Rough figures, taken from calculations and perturbed at random

With approximate HSE, we obtain for the C-B pair (C_O–B_Si) in α-quartz SiO2 in No. 154 (remark: B_Si–C_O(-3) has rearranged away from the named sites; B_Si–C_O(-3) may not be converged) an ε(2-/3-) − Ev of 6.54 eV.
Calculations on the Sc-Mg pair (Sc_Hf–Mg_Hf) in o-HfO2 in No. 29 with approximate HSE yield an ε(-/3-) − Ev of 2.04 eV.